Machine-learning estimates, not calculations

A Na-for-Al substitution neighboring Ni in an interstitial position (Na_Al–Niᵢ) in corundum (Al₂O₃) was studied in ML-estimated HSE06, where its binding energy Eb (> 0 is attractive) for neutral pair from neutral constituents equals 7.02 eV. Within estimated HSE06, Zn on Si's site next to a vacancy of Si in β-Si3N4 (space group P63/m) is found to have a binding energy Eb (> 0 is attractive) for (Zn_Si-V_Si) (q = -5) from Zn_Si (q = -2) + V_Si (q = -3) of -1.81 eV. A Sr-for-Hf substitution neighboring Co in an interstitial position (Sr_Hf–Coᵢ) in monoclinic HfO₂ (space group P2₁/c) was studied in ML-predicted HSE06, where its binding energy Eb (> 0 is attractive) for neutral pair from neutral constituents equals 5.78 eV. Be in an interstitial position neighboring K in an interstitial position (Beᵢ–Kᵢ) in cubic GaAs was studied in ML-HSE06, where its binding energy Eb (> 0 is attractive) for neutral pair from neutral constituents equals 0.32 eV. Within estimated HSE06, F on O's site next to Zr on La's site in hexagonal La2O3 (space group P-3m1) is found to have a binding energy Eb (> 0 is attractive) for (F_O-Zr_La) (q = -2) from F_O (q = -1) + Zr_La (q = -1) of 0.32 eV. A Cl-for-O substitution neighboring a W-for-Ge substitution (Cl_O–W_Ge) in hexagonal GeO₂ was studied in ML-HSE06, where its binding energy Eb (> 0 is attractive) for (Cl_O-W_Ge) (q = +2) from Cl_O (q = +1) + W_Ge (q = +1) equals -0.57 eV. Within ML-predicted HSE06, a Cu-for-Ga substitution neighboring C in an interstitial position (Cu_Ga–Cᵢ) in beta-Ga₂O₃ is found to have a binding energy Eb (> 0 is attractive) for EF at midgap of 1.93 eV. Interstitial F next to interstitial H in HfZrO4 (space group Pc) (an ordered alloy) was studied in estimated HSE06, where its binding energy Eb (> 0 is attractive) for (Fᵢ-Hᵢ) (q = 0) from Fᵢ (q = -1) + Hᵢ (q = +1) equals 0.51 eV. An As-for-Si substitution neighboring C in an interstitial position (As_Si–Cᵢ) in zinc blende SiGe (modeled as an ordered alloy) was studied in ML-predicted HSE06, where its binding energy Eb (> 0 is attractive) for (As_Si-Cᵢ) (q = +1) from As_Si (q = +1) + Cᵢ (q = 0) equals 0.24 eV. An Ag-for-C substitution neighboring Cl in an interstitial position (Ag_C–Clᵢ) in 4H-SiC (space group P6₃mc) was studied in ML-estimated HSE06, where its binding energy Eb (> 0 is attractive) for (Ag_C-Clᵢ) (q = +1) from Ag_C (q = 0) + Clᵢ (q = +1) equals 1.23 eV. Within estimated HSE06, a vacancy on the Zr sublattice neighboring F in an interstitial position (V_Zr–Fᵢ) in baddeleyite (ZrO₂) is found to have a binding energy Eb (> 0 is attractive) for EF at the CBM of 0.09 eV. Substitutional F neighboring substitutional Si (F_Ge–Si_Ge) in diamond-cubic Ge (space group Fd3̄m) was studied in ML-estimated HSE06, where its binding energy Eb (> 0 is attractive) for (F_Ge-Si_Ge) (q = -1) from F_Ge (q = -1) + Si_Ge (q = 0) equals 0.44 eV. An Ag-for-Zn substitution neighboring a Sr-for-Zn substitution (Ag_Zn–Sr_Zn) in wurtzite ZnO (space group P6₃mc) was studied in surrogate HSE06, where its binding energy Eb (> 0 is attractive) for (Ag_Zn-Sr_Zn) (q = -1) from Ag_Zn (q = -1) + Sr_Zn (q = 0) equals 0.04 eV. Within estimated HSE06, Ag on Si's site next to interstitial F in diamond cubic Si (space group Fd-3m) is found to have a binding energy Eb (> 0 is attractive) for neutral pair from neutral constituents of 1.47 eV. Within ML-estimated HSE06, a K-for-Cd substitution neighboring Fe in an interstitial position (K_Cd–Feᵢ) in sphalerite-type CdTe is found to have a binding energy Eb (> 0 is attractive) for (K_Cd-Feᵢ) (q = -1) from K_Cd (q = -1) + Feᵢ (q = 0) of 0.12 eV. A W-for-Zn substitution neighboring Mn in an interstitial position (W_Zn–Mnᵢ) in ZnGaInO₄ (space group P2/m) (modeled as an ordered alloy) was studied in estimated HSE06, where its binding energy Eb (> 0 is attractive) for neutral pair from neutral constituents equals 0.93 eV. N on C's site next to interstitial O in C (space group Fd-3m) was studied in ML-estimated HSE06, where its binding energy Eb (> 0 is attractive) for (N_C-Oᵢ) (q = +1) from N_C (q = +1) + Oᵢ (q = 0) equals 1.26 eV. A N-for-O substitution neighboring a S-for-O substitution (N_O–S_O) in c-In₂O₃ was studied in estimated HSE06, where its binding energy Eb (> 0 is attractive) for (N_O-S_O) (q = +1) from N_O (q = +1) + S_O (q = 0) equals 1.64 eV. Within ML-predicted HSE06, Ge on Ga's site next to interstitial Li in wurtzite GaN (space group P63mc) is found to have a binding energy Eb (> 0 is attractive) for (Ge_Ga-Liᵢ) (q = 0) from Ge_Ga (q = +1) + Liᵢ (q = +1) + 2 e⁻ of -0.47 eV. Within ML-estimated HSE06, a vacancy on the Si sublattice neighboring Ni in an interstitial position (V_Si–Niᵢ) in sinoite (Si₂N₂O) is found to have a binding energy Eb (> 0 is attractive) for neutral pair from neutral constituents of 4.08 eV. Mn on Y's site next to S on O's site in cubic Y2O3 was studied in ML-estimated HSE06, where its binding energy Eb (> 0 is attractive) for (Mn_Y-S_O) (q = +3) from Mn_Y (q = +1) + S_O (q = +2) equals 1.05 eV. A Mg-for-W substitution neighboring a Sc-for-W substitution (Mg_W–Sc_W) in 2H-WS₂ (space group P6₃/mmc) was studied in estimated HSE06, where its binding energy Eb (> 0 is attractive) for (Mg_W-Sc_W) (q = -1) from Mg_W (q = 0) + Sc_W (q = -1) equals 0.79 eV. Ta on Al's site next to interstitial Cr in zinc-blende AlAs (space group F-43m) was studied in estimated HSE06, where its binding energy Eb (> 0 is attractive) for neutral pair from neutral constituents equals 0.69 eV. Within ML-predicted HSE06, a Re-for-W substitution neighboring Na in an interstitial position (Re_W–Naᵢ) in 2H-WSe₂ is found to have a binding energy Eb (> 0 is attractive) for (Re_W-Naᵢ) (q = +2) from Re_W (q = +1) + Naᵢ (q = +1) of -0.48 eV.